{"compound": "monoclinic Rb2TiHF7", "space_group": "P2_1/m, #11", "method": "ML-r2SCAN shifted to the HSE06 gap", "E_onset (direct absorption, α = 1/μm) [eV]": 7.18}
{"compound": "monoclinic CsPbKCl6", "space_group": "C2, #5", "method": "ML-r2SCAN+rVV10 shifted to the HSE06 gap", "E_onset (direct absorption, α = 1/μm) [eV]": 3.15}
{"compound": "monoclinic BaBiMnSbO6", "space_group": "Pc, #7", "method": "ML-r2SCAN+U shifted to the HSE06 gap", "E_onset (direct absorption, α = 1/μm) [eV]": 3.60}
{"compound": "Tl3BiI4Br2", "space_group": "C2", "method": "ML-r2SCAN+rVV10 shifted to the HSE06 gap", "E_onset (direct absorption, α = 1/μm) [eV]": 2.84}